Estimated by a model fitted to DFT

polar orthorhombic HfO2, first-neighbour pair formed by one Si atom in place of a host Hf atom and the B_Hf substitutional defect; ML-estimated HSE06 (remark: shallow levels aren't counted); -1/-3 thermodynamic level (from VBM): 5.11 eV